Crystal & Theory & Remark & Result \\
\hline
β-Al0.25In0.5Ga1.25O3/β-Al1.25Ga0.75O3 on β-Al0.5Ga1.5O3(−201) & an ML model of a dielectric-dependent hybrid+SOC & this method failed a lab check & conduction-band edge of β-Al₁.₂₅Ga₀.₇₅O₃ above that of β-Al₀.₂₅In₀.₅Ga₁.₂₅O₃ 1.2 eV \\
Sr₀.₅Ba₀.₅TiO₃/NaTaO₃ on SrTiO₃(001) & an ML model of a dielectric-dependent hybrid+SOC & this method failed a lab check & conduction-band edge of NaTaO₃ above that of Ba₀.₅Sr₀.₅TiO₃ 0.5 eV \\
Pb₀.₅Ba₀.₅SnO₃/BaSnO₃ on SrSnO₃(001) & an ML model of a dielectric-dependent hybrid+SOC & this method failed a lab check & conduction-band edge of BaSnO₃ above that of Ba₀.₅Pb₀.₅SnO₃ -0.2 eV \\
β-Ga₂O₃/β-Al₁.₂₅In₀.₅Ga₀.₂₅O₃ on β-Al₁.₂₅Ga₀.₇₅O₃(010) & an ML model of a dielectric-dependent hybrid+SOC & this method failed a lab check & conduction-band edge of β-Al₁.₂₅In₀.₅Ga₀.₂₅O₃ above that of β-Ga₂O₃ 0.3 eV \\
β-Al0.25In0.25Ga1.5O3/β-Al1.5Ga0.5O3 on β-Al0.25Ga1.75O3(−201) & an ML model of a dielectric-dependent hybrid+SOC & this method failed a lab check & conduction-band edge of β-Al₁.₅Ga₀.₅O₃ above that of β-Al₀.₂₅In₀.₂₅Ga₁.₅O₃ 1.1 eV \\
Na₀.₅K₀.₅TaO₃/Sr₀.₅Ba₀.₅TiO₃ on KNbO₃(001) & an ML model of a dielectric-dependent hybrid+SOC & this method failed a lab check & conduction-band edge of Ba₀.₅Sr₀.₅TiO₃ above that of K₀.₅Na₀.₅TaO₃ -0.2 eV \\
LaGaO₃/PbZrO₃ on LaScO₃(001) & an ML model of a dielectric-dependent hybrid+SOC & this method failed a lab check & conduction-band edge of PbZrO₃ above that of LaGaO₃ -1.1 eV \\
β-In₀.₅Al₁.₅O₃/β-Ga₁.₇₅In₀.₂₅O₃ on β-Al₀.₅Ga₁.₅O₃(010) & an ML model of a dielectric-dependent hybrid+SOC & this method failed a lab check & conduction-band edge of β-In₀.₂₅Ga₁.₇₅O₃ above that of β-Al₁.₅In₀.₅O₃ -1.1 eV \\